Surrogate-model predictions

## I4/mmm WSi2(001) on Fm-3m TaC(100)
surrogate r²SCAN+rVV10 results
work per unit area to separate the interface into two free surfaces: 3.75 J/m^2